Surrogate-model predictions

formula	space group	system	theory	remark	result
BN	F-43m	La on B's site next to Ta on B's site	ML-predicted HSE06	shallow levels aren't counted	donor ionization energy (+1/0) 1.68 eV
ceria (CeO2)	Fm-3m	C on O's site next to Lu on Ce's site	surrogate HSE06	shallow levels aren't counted	transition level ε(+1/-1) measured down from the CBM 0.89 eV
rutile SnO2	-	Si–Cu defect pair (Si_Sn–Cu_i)	ML-predicted HSE06	shallow levels aren't counted	transition level ε(+3/+2) measured down from the CBM 2.61 eV
β-Si3N4	P63/m, No. 176	Re–Ta defect pair (Re_Si–Ta_Si)	ML-estimated HSE06	shallow levels aren't counted	transition level ε(+3/+2) measured down from the CBM 5.47 eV
monoclinic ZrO2	P21/c	Si on Zr's site next to W on Zr's site	estimated HSE06	shallow levels aren't counted	transition level ε(-2/-3) measured down from the CBM 0.02 eV
HfZrO4	Pc	Lu on Hf's site next to a vacancy of Zr, an ordered alloy	ML-estimated HSE06	shallow levels aren't counted	transition level ε(-3/-5) measured down from the CBM 3.41 eV
cuprite (Cu2O)	-	La–S defect pair (La_Cu–S_O)	surrogate HSE06	shallow levels aren't counted	donor ionization energy (+1/0) 0.5 eV
θ-Al2O3	C2/m	Sn on Al's site next to interstitial F	estimated HSE06	shallow levels aren't counted	donor ionization energy (+1/0) 5.86 eV
quartz-type GeO2	-	N–Ta defect pair (N_O–Ta_Ge)	ML-estimated HSE06	shallow levels aren't counted	transition level ε(+3/+2) measured down from the CBM 4.73 eV
2H-WSe2	P63/mmc, No. 194	Cl–Mg defect pair (Cl_Se–Mg_W)	surrogate HSE06	shallow levels aren't counted	transition level ε(-1/-2) measured down from the CBM 0.7 eV
monoclinic Ga1 In1 O4 Zn1	P2/m, No. 10	Be–vacancy defect pair (Be_Ga–V_Ga), an ordered alloy	ML-estimated HSE06	shallow levels aren't counted	transition level ε(+2/+1) measured down from the CBM 2.94 eV
4H-SiC	-	Cl–Mn defect pair (Cl_C–Mn_Si)	surrogate HSE06	shallow levels aren't counted	transition level ε(0/-1) measured down from the CBM 0.36 eV
diamond cubic Si	-	vacancy–C defect pair (V_Si–C_i)	surrogate HSE06	shallow levels aren't counted	donor ionization energy (+1/0) 0.87 eV
baddeleyite-type HfO2	-	C–P defect pair (C_O–P_Hf)	ML-estimated HSE06	shallow levels aren't counted	transition level ε(+7/+5) measured down from the CBM 4.32 eV
wurtzite AlN	-	Ga–vacancy defect pair (Ga_N–V_N)	ML-HSE06	shallow levels aren't counted	transition level ε(-1/-2) measured down from the CBM 0.7 eV
HfSiO4	I41/amd	La on Hf's site next to Sn on Hf's site	ML-predicted HSE06	shallow levels aren't counted	donor ionization energy (+1/0) 6.97 eV
α-quartz SiO2	-	S–Cr defect pair (S_O–Cr_i)	estimated HSE06	shallow levels aren't counted	donor ionization energy (+1/0) 3.12 eV
cubic Y2O3	Ia-3	As on Y's site next to Cl on O's site	ML-predicted HSE06	shallow levels aren't counted	transition level ε(-1/-3) measured down from the CBM 0.76 eV
zinc-blende GaAs	F-43m	Fe on Ga's site next to a vacancy of Ga	ML-HSE06	shallow levels aren't counted	transition level ε(0/-1) measured down from the CBM 1.03 eV
rutile TiO2	P42/mnm	C on O's site next to interstitial F	surrogate HSE06	shallow levels aren't counted	transition level ε(-1/-3) measured down from the CBM 0.52 eV
wurtzite BeO	P63mc	N on O's site next to Te on O's site	ML-predicted HSE06	shallow levels aren't counted	transition level ε(-1/-3) measured down from the CBM 0.3 eV
cubic CdTe	-	As–Co defect pair (As_Te–Co_i)	ML-HSE06	shallow levels aren't counted	donor ionization energy (+1/0) 0.97 eV
zinc-blende ZnSe	F-43m	Li on Zn's site next to Nb on Zn's site	surrogate HSE06	shallow levels aren't counted	transition level ε(0/-1) measured down from the CBM 0.13 eV
zinc-blende AlAs	F-43m	Na on Al's site next to Si on Al's site	ML-predicted HSE06	shallow levels aren't counted	donor ionization energy (+1/0) 1.86 eV